# Estimates from a network trained on simulations for possibly hypothetical materials (not first-principles results)

Crystal, Space group, Case, Functional, Remark, Result
tetragonal MnPd6Cu intermetallic, P4/mmm, "neutral Pd vacancy, Pd-rich", ML-r2SCAN, -, formation energy E_f 1.30 eV
"In0.375Ga0.625As0.4375Sb0.5625/Ge0.0625Si0.9375 heterojunction, coherently strained to (110)-oriented Si", -, -, ML-HSE06+SOC, this method failed a lab check, conduction band offset (Si0.9375Ge0.0625 relative to In0.375Ga0.625As0.4375Sb0.5625) 0.23 eV
ZrZn2 on top of ZnS(001), -, -, ML-r2SCAN, -, specific interfacial energy 0.06 J m-2
V5CuAl4, P4/mmm, -, ML-r2SCAN, -, formation energy from the elements -0.27 eV atom⁻¹
non-crystalline Ag0.16Ge0.29Te0.18S0.37, -, -, ML-r2SCAN with HSE06's shift, a learned potential made the glass; this method failed a lab check, estimated Tauc optical gap 0.87 eV
orthorhombic BaAu3GaS4 (barium gold gallium sulfide), C222_1, -, ML-HSE06, -, high-frequency relative permittivity 6.33
two-layer Sb2Se2S slab, -, -, ML-r2SCAN+rVV10, this method failed a lab check, separation work 0.297 J m-2
trigonal Ca3ZnGa12Si4As20, P-3, -, ML-GW (G0W0 from HSE06), -, estimated bandgap energy 1.28 eV